According to ML-r²SCAN+rVV10, the (001) surface of PbBiS2F (P4/nmm) has an E$_{vac}$ − E$_{VBM}$ of 5.19 eV. At the ML-r2SCAN level, a (001)-oriented surface of GdSiSe$_{3}$ (P2$_{1}$/c) shows an E$_{vac}$ − E$_{VBM}$ of 5.86 eV. According to ML-r2SCAN, the (310) surface of Nb3O7F (Cmmm) has an E$_{vac}$ − E$_{VBM}$ of 7.42 eV. According to ML-r²SCAN+rVV10, the (10-1) surface of Nd2Sc6Ti4As5O15 (C2/c) (remark: 4f levels left out) has an E$_{vac}$ − E$_{VBM}$ of 4.04 eV. According to ML-r2SCAN, the (013) surface of CaGa4SN4 (Imm2) has an E$_{vac}$ − E$_{VBM}$ of 4.88 eV. At the ML-r2SCAN level, a (010)-oriented surface of monoclinic KLuW$_{2}$O$_{8}$ shows an E$_{vac}$ − E$_{VBM}$ of 6.22 eV. According to ML-r2SCAN, a (100)-oriented surface of K$_{3}$PO$_{4}$ (P2$_{1}$3) has an E$_{vac}$ − E$_{VBM}$ of 4.03 eV. According to ML-r2SCAN, the (001) surface of ZnGa4PbSi3O15 (P21/m) has an E$_{vac}$ − E$_{VBM}$ of 7.95 eV.